Machine-learning estimates, not calculations

bixbyite In2O3 (space group #206), complex of a Mo-on-In substitution and an O-on-In antisite / estimated HSE / binding energy of the complex (positive if bound) for (Mo_In-O_In)••• from Mo_In•• + O_In•: 0.6 eV
antiferrodistortive SrTiO3, complex of an Ag-on-Sr substitution and a Na-on-Sr substitution / surrogate HSE / binding energy of the complex (positive if bound) for neutral pair from neutral constituents: 0.19 eV
Si-I, complex of interstitial Fe and interstitial H / surrogate HSE / binding energy of the complex (positive if bound) for n-type limit, EF = Ec: 1.11 eV
SiC (space group P63mc), Fe migration by the vacancy mechanism, 4H, on C's site, paired with a vacancy of C, charge 0 / estimated r²SCAN / migration barrier: 4.71 eV